Surrogate-model predictions

Compound, Functional, Remark, Result
tetragonal VNi3(112)/palmierite-type strontium orthovanadate (0001), ML-estimated r2SCAN+rVV10, this method failed a lab check: work of separation, interface separation energy 1.3 J/m2
cubic calcium(100)/CrB-type tantalum monoboride (111), ML-estimated r2SCAN+rVV10, -, interface separation energy 2.1 J/m2
cubic bismuth orthosilicate (110)/monoclinic scandium tantalate (110), ML-estimated r2SCAN+rVV10, -, interface separation energy 1.3 J/m2
Im-3m Ta(100) on R-3m HgIn(01-12), ML-estimated r2SCAN+rVV10, -, interface separation energy 2.6 J/m2
tetragonal SrTiN2(001)/cubic ScPdSb(100), ML-estimated r2SCAN+rVV10, -, interface separation energy 0.9 J/m2
hexagonal ruthenium(10-11)/hexagonal titanium(0001), ML-estimated r2SCAN+rVV10, -, interface separation energy 6.4 J/m2
Pm-3n Cr3Si(100) on Fm-3m HoTe(100), ML-estimated r2SCAN+rVV10, -, interface separation energy 2.4 J/m2
monoclinic zinc pyrovanadate (110)/hexagonal InGaO3(0001), ML-estimated r2SCAN+rVV10, -, interface separation energy 1.5 J/m2
P63/mmc Ru(10-10) on P-3m1 PtSe2(0001), ML-estimated r2SCAN+rVV10, -, interface separation energy 1.9 J/m2
CuPd(110) in contact with dinickel silicide (210) (Co2Si type), ML-estimated r2SCAN+rVV10, "this method has passed no lab check, and failed one on pairs that react", work of interfacial separation per unit area 3.8 J/m2
CuAu(101) in contact with zirconium monosilicide (111) (FeB type), ML-estimated r2SCAN+rVV10, "this method has passed no lab check, and failed one on pairs that react", work of interfacial separation per unit area 2.6 J/m2
I4/mmm Pt2Si(101) on Pm-3m SrMg(111), ML-estimated r2SCAN+rVV10, -, interface separation energy 2.6 J/m2